Task: estimate the ML-r²SCAN result for amorphous 49.1Ga<sub>2</sub>O<sub>3</sub>-23.3In<sub>2</sub>O<sub>3</sub>-27.6SnO<sub>2</sub> (mol%) (remark: a learned potential made the glass).
Answer: static dielectric constant ε<sub>0</sub> 13.4

Task: estimate the ML-HSE result for La<sub>3</sub>MgN<sub>3</sub>Pd (Pm-3m).
Answer: predicted E<sub>g</sub> 0.00 eV